CaB4S7 in Pmn2_1, substitutional fluorine impurity at the sulfur site, in the growth environment that most promotes this defect | ML-r²SCAN with HSE06 band edges (remark: further charges may be stable) | formation energy with Fermi level at valence band top (charge 0): 2.42 eV
AgGa3P2Se2 in P-4m2, substitutional silicon impurity at the gallium site, in the growth environment that most promotes this defect | ML-r²SCAN with HSE06 band edges (remark: further charges may be stable) | formation energy with Fermi level at valence band top (charge 0): 1.26 eV
marcasite-type osmium ditelluride, substitutional bromine impurity at the tellurium site, in the growth environment that most promotes this defect | ML-r²SCAN with HSE06 band edges (remark: further charges may be stable) | formation energy with Fermi level at valence band top (charge 0): 2.26 eV
CdIn4As4S in R3m, substitutional magnesium impurity at the indium site, in the growth environment that most promotes this defect | ML-r²SCAN+rVV10 with HSE06 band edges (remark: further charges may be stable) | formation energy with Fermi level at valence band top (charge 0): 1.12 eV
KInTe2 in I4/mcm, indium antisite on the tellurium site, in the growth environment that most promotes this defect | ML-r²SCAN with HSE06 band edges (remark: further charges may be stable) | formation energy with Fermi level at valence band top (charge 0): 1.82 eV
calcium magnesium silicide in Pnma, substitutional lanthanum impurity at the calcium site, in the growth environment that most promotes this defect | ML-r²SCAN with HSE06 band edges (remark: further charges may be stable) | formation energy with Fermi level at valence band top (charge 0): 0.35 eV
cadmium diphosphide in P4_32_12, substitutional sulfur impurity at the phosphorus site, in the growth environment that most promotes this defect | ML-r²SCAN with HSE06 band edges (remark: further charges may be stable) | formation energy with Fermi level at valence band top (charge 0): 1.90 eV
BeCd3S4 in Pmn2_1, sulfur antisite on the cadmium site, in the growth environment that most promotes this defect | ML-r²SCAN+rVV10 with HSE06 band edges (remark: further charges may be stable) | formation energy with Fermi level at valence band top (charge 0): 2.08 eV
CaZn4S5 in P2_13, calcium vacancy defect, in the growth environment that most promotes this defect | ML-r²SCAN with HSE06 band edges (remark: further charges may be stable) | formation energy with Fermi level at valence band top (charge 0): 2.05 eV
Sb2Ni2O7 in C2/m, native nickel interstitial, in the growth environment that most promotes this defect | ML-r²SCAN with HSE06 band edges (remark: further charges may be stable) | formation energy with Fermi level at valence band top (charge 0): 2.26 eV
Ru2TiSn in Fm-3m, interstitial hydrogen atom, in the growth environment that most promotes this defect | ML-r²SCAN with HSE06 band edges (remark: further charges may be stable) | formation energy with Fermi level at valence band top (charge 0): 2.14 eV
Ga27P26N in P1, N vacancy, in the growth that favours it most | ML-r²SCAN with HSE06 band edges (remark: further charges may be stable) | formation energy with Fermi level at valence band top (charge 0): 1.74 eV
Al2SbAs in I-42d, Cr on Al's site, in the growth that favours it most | ML-r²SCAN+rVV10 with HSE06 band edges (remark: further charges may be stable) | formation energy with Fermi level at valence band top (charge 0): 1.53 eV
Cd3ZnSe4 in P-43m, In on Cd's site, in the growth that favours it most | ML-r²SCAN+rVV10 with HSE06 band edges (remark: further charges may be stable) | formation energy with Fermi level at valence band top (charge 0): 0.39 eV
carborundum in R3m, interstitial hydrogen atom, in the growth environment that most promotes this defect | ML-r²SCAN with HSE06 band edges (remark: further charges may be stable) | formation energy with Fermi level at valence band top (charge 0): 3.70 eV
La3Au3Bi4 in I-43d, lanthanum vacancy defect, in the growth environment that most promotes this defect | ML-r²SCAN+rVV10 with HSE06 band edges (remark: further charges may be stable) | formation energy with Fermi level at valence band top (charge 0): 2.33 eV
titania in P2_12_12_1, titanium vacancy defect, in the growth environment that most promotes this defect | ML-r²SCAN with HSE06 band edges (remark: further charges may be stable) | formation energy with Fermi level at valence band top (charge 0): 5.96 eV
Al4In2O9 in P6_3/mmc, substitutional silicon impurity at the aluminum site, in the growth environment that most promotes this defect | ML-r²SCAN with HSE06 band edges (remark: further charges may be stable) | formation energy with Fermi level at valence band top (charge 0): 2.08 eV
Ga2SiS in P-4m2, sulfur antisite on the silicon site, in the growth environment that most promotes this defect | ML-r²SCAN with HSE06 band edges (remark: further charges may be stable) | formation energy with Fermi level at valence band top (charge 0): 1.50 eV
AgAl3As2Te2 in P-4m2, substitutional nitrogen impurity at the tellurium site, in the growth environment that most promotes this defect | ML-r²SCAN+rVV10 with HSE06 band edges (remark: further charges may be stable) | formation energy with Fermi level at valence band top (charge 0): 2.95 eV
Ho2AlInAg2Te4S3 in I-4, aluminum antisite on the indium site, in the growth environment that most promotes this defect | ML-r²SCAN+rVV10 with HSE06 band edges (remark: further charges may be stable) | formation energy with Fermi level at valence band top (charge 0): 0.06 eV
Nb3Bi4As2PO21 in P-1, oxygen vacancy defect, in the growth environment that most promotes this defect | ML-r²SCAN with HSE06 band edges (remark: further charges may be stable) | formation energy with Fermi level at valence band top (charge 0): 1.98 eV
Ca3BiN in Pm-3m, substitutional holmium impurity at the calcium site, in the growth environment that most promotes this defect | ML-r²SCAN with HSE06 band edges (remark: further charges may be stable) | formation energy with Fermi level at valence band top (charge 0): 0.48 eV
AlNb3O9 in C2/c, substitutional chlorine impurity at the oxygen site, in the growth environment that most promotes this defect | ML-r²SCAN with HSE06 band edges (remark: further charges may be stable) | formation energy with Fermi level at valence band top (charge 0): 1.64 eV
Ag2CdSnSeS3 in P1, S on Se's site, in the growth that favours it most | ML-r²SCAN with HSE06 band edges (remark: further charges may be stable) | formation energy with Fermi level at valence band top (charge 0): 0.01 eV
Zn3Sn3Sb6O16 in Pccm, tin antisite on the oxygen site, in the growth environment that most promotes this defect | ML-r²SCAN with HSE06 band edges (remark: further charges may be stable) | formation energy with Fermi level at valence band top (charge 0): 3.04 eV
BiScTe3 in R3m, F on Te's site, in the growth that favours it most | ML-r²SCAN+rVV10 with HSE06 band edges (remark: further charges may be stable) | formation energy with Fermi level at valence band top (charge 0): 1.85 eV
Ba2MgBi2 in Cmc2_1, substitutional palladium impurity at the magnesium site, in the growth environment that most promotes this defect | ML-r²SCAN+rVV10 with HSE06 band edges (remark: further charges may be stable) | formation energy with Fermi level at valence band top (charge 0): 1.54 eV
YBeCuTe2S in C2/m, substitutional arsenic impurity at the tellurium site, in the growth environment that most promotes this defect | ML-r²SCAN with HSE06 band edges (remark: further charges may be stable) | formation energy with Fermi level at valence band top (charge 0): 1.23 eV
ZnInGaO4 in R3m, N on O's site, in the growth that favours it most | ML-r²SCAN with HSE06 band edges (remark: further charges may be stable) | formation energy with Fermi level at valence band top (charge 0): 2.08 eV
SnP2 in P2_1/c, substitutional selenium impurity at the phosphorus site, in the growth environment that most promotes this defect | ML-r²SCAN with HSE06 band edges (remark: further charges may be stable) | formation energy with Fermi level at valence band top (charge 0): 1.18 eV
CuHg2InS4 in Pmn2_1, substitutional lithium impurity at the mercury site, in the growth environment that most promotes this defect | ML-r²SCAN with HSE06 band edges (remark: further charges may be stable) | formation energy with Fermi level at valence band top (charge 0): 0.72 eV